ML estimates for real and hypothetical materials (not calculations)

ML-r2SCAN+U predicts that V₃Ca₂Li₃BaF₁₈ in P1̄ (calculated at 300 K) has an isotopically pure lattice thermal conductivity of 1.68 W/m·K.